Estimates for ideal, clean interfaces

ML-r²SCAN+rVV10 gives a film of Ba3P14(010) on GdVO4(110) a work of separation of 0.66 J/m².
ML-r²SCAN+rVV10 predicts that a film of TiC(100) on ScS(100) has a work of separation of 1.31 J/m².
ML-r²SCAN+rVV10 gives Im-3m K(100) on P-6m2 NbN(10-11) a work of separation of 0.78 J/m².
ML-r²SCAN+rVV10 gives a film of TmAu(100) on NbIr3(100) a work of separation of 4.51 J/m².